Output of a DFT surrogate for real and hypothetical materials.

crystal; theory; Φ_Bn [eV]
V(110) on top of GaN(101̄0) (wurtzite type); ML-r2SCAN+rVV10 with HSE06 band edges; 0.95
Pt(001) on top of PbO(001) (litharge type); ML-r2SCAN+rVV10 with HSE06 band edges; 0.95
Tl(0001) on top of Ta₃N₅(110) (pseudobrookite type); ML-r2SCAN+rVV10 with HSE06 band edges; 0.27
Mg(0001) on ZnGa2O4(001) (spinel structure); ML-r2SCAN+rVV10 with HSE06 band edges; 0.05
K(110) on top of Sc₂O₃(110) (bixbyite type); ML-r2SCAN+rVV10 with HSE06 band edges; 1.18
Os(0001) on top of NaCl(110) (rock salt type); ML-r2SCAN+rVV10 with HSE06 band edges; 2.84
TiAl(101) on top of CaO(001) (rock salt type); ML-r2SCAN+rVV10 with HSE06 band edges; 1.59
Ni(001) on top of LaInO₃(100) (orthorhombic perovskite type); ML-r2SCAN+rVV10 with HSE06 band edges; 1.42
Pt(111) on top of Y₂SiO₅(001) (X2 oxyorthosilicate type); ML-r2SCAN+rVV10 with HSE06 band edges; 4.21
Re(0001) on top of LiF(110) (rock salt type); ML-r2SCAN+rVV10 with HSE06 band edges; 6.04
Os(0001) on top of HfSiO₄(101) (zircon type); ML-r2SCAN+rVV10 with HSE06 band edges; 3.99
Ag(111) on YOF(0001) (rhombohedral oxyfluoride structure); ML-r2SCAN+rVV10 with HSE06 band edges; 3.15
W(110) on LaAlO3(10−14) (rhombohedral perovskite structure); ML-r2SCAN+rVV10 with HSE06 band edges; 1.35
TiAl(101) on top of BaO(001) (rock salt type); ML-r2SCAN+rVV10 with HSE06 band edges; 0.10
TiN(001) on top of BaO-terminated BaSnO₃(001) (cubic perovskite type); ML-r2SCAN+rVV10 with HSE06 band edges; -0.74
Pb(001) on CaCO3(10−14) (calcite structure); ML-r2SCAN+rVV10 with HSE06 band edges; 3.50